Machine-learning estimates (not calculations):

When Ac6V5SiAs3O28 in P-1, No. 2 is calculated with ML-DFT-r2SCAN, the distance to the next conduction band of its spin is 0.0 eV. We ran ML-r2SCAN+U on Ni2CrWO6 (nickel chromium tungsten oxide) in P2_1/c, No. 14 and found that its distance to the next conduction band of its spin is 0.1 eV. We ran ML-r2SCAN+U on Cs2RbNiF6 (cesium rubidium nickel fluoride) in I4/mmm, No. 139 and found that its distance to the next conduction band of its spin is 3.3 eV. We ran ML-r2SCAN+U on Ba2CoMoO6 (barium cobalt molybdenum oxide) in P6_3, No. 173 and found that its distance to the next conduction band of its spin is 0.1 eV. We ran ML-r2SCAN+U on Na3MnF7 in Cm and found that its distance to the next conduction band of its spin is 0.1 eV. We ran ML-r2SCAN+U on Na3Co6S4O8 in C2, No. 5 and found that its distance to the next conduction band of its spin is 0.1 eV. We ran ML-DFT-r2SCAN on GdScAg2Se4 (gadolinium scandium silver selenide) in Cmm2, No. 35 and found that its distance to the next conduction band of its spin is 0.1 eV. When Mn2HfS4 (manganese hafnium sulfide) in P4_122, No. 91 is calculated with ML-DFT-r2SCAN, the distance to the next conduction band of its spin is 0.4 eV. When SrMg2CuNiF10 in P4_1, No. 76 is calculated with ML-r2SCAN+U, the distance to the next conduction band of its spin is 0.0 eV. We ran ML-r2SCAN+rVV10 on Ce4O4Br3I in Amm2 and found that its distance to the next conduction band of its spin is 0.1 eV. We ran ML-DFT-r2SCAN on Ba7MgNp7Ti7O43 in P-1, No. 2 and found that its distance to the next conduction band of its spin is 0.0 eV. We ran ML-DFT-r2SCAN on HgMo2O6 in C2/m and found that its distance to the next conduction band of its spin is 0.1 eV.